Surrogate-model predictions

We ran ML-estimated r²SCAN+rVV10 on Pm-3m PdCu3(110) on Fm-3m Co(110) and found that its work of separation is 4.61 J/m².
When Fm-3m LiBr(100) on I41/a SrZnF4(001) is calculated with ML-estimated r²SCAN+rVV10, the work of separation is 0.86 J/m².
We ran ML-estimated r²SCAN+rVV10 on BiTi$_{8}$O$_{7}$(010) [Cmmm] deposited on In$_{6}$S$_{7}$(001) [P2$_{1}$/m] (remark: this method failed a lab check: work of separation) and found that its work of separation is 0.95 J/m².
We ran ML-estimated r²SCAN+rVV10 on La(001)/AlF$_{3}$(10−10) (remark: this method failed a lab check: a work of adhesion's change between two substrates) and found that its work of separation is 1.35 J/m².
When TaB(010) [Cmcm] deposited on NiSi(011) [Pnma] is calculated with ML-estimated r²SCAN+rVV10, the work of separation is 4.59 J/m².
We ran ML-estimated r²SCAN+rVV10 on ZrC(100) [Fm-3m] deposited on In(110) [I4/mmm] and found that its work of separation is 1.67 J/m².
When MgV$_{2}$O$_{6}$(001) [C2/m] deposited on BiTaO$_{4}$(110) [Pnna] is calculated with ML-estimated r²SCAN+rVV10, the work of separation is 1.58 J/m².
We ran ML-estimated r²SCAN+rVV10 on V$_{3}$Si(100) [Pm-3n] deposited on LuPd(110) [Pm-3m] and found that its work of separation is 3.14 J/m².
When MgCN$_{2}$(01-12) [R-3m] deposited on BeS(110) [F-43m] is calculated with ML-estimated r²SCAN+rVV10, the work of separation is 0.38 J/m².
We ran ML-estimated r²SCAN+rVV10 on NbSi$_{2}$(10-10) [P6$_{2}$22] deposited on Lu(10-10) [P6$_{3}$/mmc] and found that its work of separation is 3.7 J/m².
We ran ML-estimated r²SCAN+rVV10 on SrNbO$_{3}$(010) [Pnma] deposited on Ni$_{3}$Se$_{2}$(10-11) [R32] and found that its work of separation is 1.64 J/m².
When LaMg$_{2}$(111) [Fd-3m] deposited on AcH$_{2}$(111) [Fm-3m] is calculated with ML-estimated r²SCAN+rVV10, the work of separation is 1.18 J/m².
We ran ML-estimated r²SCAN+rVV10 on MgF$_{2}$(101) [P4$_{2}$/mnm] deposited on PbI$_{2}$(0001) [P6$_{3}$mc] [4H polytype] and found that its work of separation is 0.18 J/m².
We ran ML-estimated r²SCAN+rVV10 on P6222 NbGe2(0001) on Pm-3m ScPt3(111) and found that its work of separation is 3.79 J/m².
We ran ML-estimated r²SCAN+rVV10 on Cu(111) [Fm-3m] deposited on MgH$_{2}$(100) [P4$_{2}$/mnm] (remark: this method failed a lab check: work of separation) and found that its work of separation is 1.67 J/m².
When YSi(111) [Cmcm] deposited on K$_{2}$SO$_{4}$(001) [Pnma] is calculated with ML-estimated r²SCAN+rVV10 (remark: this method failed a lab check: work of separation), the work of separation is 0.42 J/m².